Q: What does ML-r2SCAN+rVV10 give for the (103) surface of LiInSe2 [I-42d]?
A: The ionization potential (IP) is 5.89 eV.

Q: What does ML-r2SCAN with HSE06's shift give for a-InSbSe (atomic ratio In:Sb:Se = 6:79:15) (remark: a learned potential made the glass; this method failed a lab check)?
A: The estimated Eg (Tauc) is 0.27 eV.